ML estimates (not simulated directly):

amorphous HfO2–crystalline Os3MoC4 interface, interfacial oxygen 4.5 nm⁻² by ML-r²SCAN (remark: a learned potential made the glass; this method failed a lab check) => effective gate work function φ_m,eff 4.90 eV
Au(111) contact to 1L GeSe by ML-r²SCAN+rVV10 => unrelaxed separation energy per unit area 0.89 J m⁻²
F-43m ZnSe(100) on Fm-3m Cs2ZrCl6(111), fit 2 by ML-r²SCAN+rVV10 (remark: this method failed a lab check) => work per unit area to separate the interface into two free surfaces 0.27 J m⁻²
tetragonal SnF4(001) contacted by cubic FeCo(110) by ML-r²SCAN+rVV10 with HSE06 band edges (remark: this method failed a lab check) => electron injection barrier 0.21 eV
CaGd2O4 (space group Pnma), Gd antisite on the Ca site by ML-DD-RSH-CAM (remark: further charges may be stable) => trap level E_t − E_v (+1/0) 5.86 eV
YH2 on In2AsP(001) by ML-r²SCAN with HSE06 band edges (remark: this method failed a lab check) => electron injection barrier -0.31 eV
RhTaMoO7 (space group P-1), (100) surface by ML-r²SCAN => ionization potential 6.60 eV
rubidium magnesium chloride (RbMgCl3) (space group Pnma), La substitutional on Mg by ML-HSE06 (remark: further charges may be stable) => trap level E_t − E_v (0/-1) 6.53 eV
Fe–ZnSe1−xTex (x = 0.3125) heterointerface grown on Si0.4375Ge0.5625(001) by ML-HSE06 + SOC (remark: this method failed a lab check) => valence band step from ZnSe0.6875Te0.3125 to Fe -0.26 eV
TaV2/3C-SiC(110) by ML-r²SCAN => areal energy density of the interface 1.42 J m⁻²
AgMn2AsSe4 (112) (space group I-42m) by ML-r²SCAN+rVV10 => surface formation energy 0.46 J m⁻²
Mg4Be3Cd9FeS17 (space group P-1) by ML-LDA => formation enthalpy -0.89 eV/atom
SrV2F12 (001) (space group C2), from the bulk band edges by ML-r²SCAN+rVV10 => ionization potential 10.65 eV
non-crystalline Hf0.47Zr0.3Al0.23O1.885 by ML-r²SCAN (remark: a learned potential made the glass) => static dielectric constant 18.4
Be6N2Se3 (10-10) (space group R-3c) by ML-r²SCAN => surface formation energy 0.56 J m⁻²
non-crystalline Zr0.37Zn0.27Ta0.25Si0.11O1.855 by ML-r²SCAN (remark: a learned potential made the glass) => static dielectric constant 17.6
PbSi51 (space group P-1), (01-1) surface by ML-r²SCAN => surface formation energy 1.44 J m⁻²
Ca2Nb3O8 (001) (space group C2/m), from the bulk band edges by ML-r²SCAN => ionization potential 3.02 eV
NaMg2Tl2In3Te8 (001) (space group P-1) by ML-r²SCAN+rVV10 => surface formation energy 0.26 J m⁻²
Sc10TaNb9O40 (space group P2) by ML-r²SCAN (remark: without LO-TO splitting) => highest-frequency Γ mode without LO–TO splitting 847 cm⁻¹
KSbO2(OH)2 (space group P4/n) by ML-r²SCAN+rVV10 => formation enthalpy -1.49 eV/atom
TaN(100) contact to 1L PdSe2 by ML-r²SCAN+rVV10 => unrelaxed separation energy per unit area 3.73 J m⁻²
a-Zr0.7B0.2P0.1 by ML-r²SCAN (remark: a learned potential made the glass; the modulus is about 15% above a fully relaxed glass's) => modulus of elasticity in tension 111 GPa
non-crystalline Ga21Sb8Te71 by ML-r²SCAN+rVV10 (remark: a learned potential made the glass) => formation energy per atom -0.12 eV/atom
MnCu2AuSe2O12 (space group P21) by ML-r²SCAN+U => m_h* 7.0 mₑ
Ca3MgO (211) (space group Pm-3m) by ML-GGA-PBEsol => surface formation energy 0.76 J m⁻²
Co2Be11 (211) (space group I-43m) by ML-r²SCAN => work function φ 4.67 eV
amorphous As53Se33S14 by ML-r²SCAN with HSE06's shift (remark: a learned potential made the glass; this method failed a lab check) => predicted Tauc-plot optical bandgap 1.46 eV
non-crystalline La39Te30Zn31 by ML-r²SCAN+rVV10 (remark: a learned potential made the glass) => formation energy per atom -0.91 eV/atom
ThPt2Be2N (40-1) (space group C2/m) by ML-GGA-PBEsol => work function φ 3.95 eV
NbPt2/Ge(111) by ML-r²SCAN => areal energy density of the interface 0.65 J m⁻²
Na3TiO4 (111) (space group P-42m) by ML-r²SCAN => surface formation energy 0.50 J m⁻²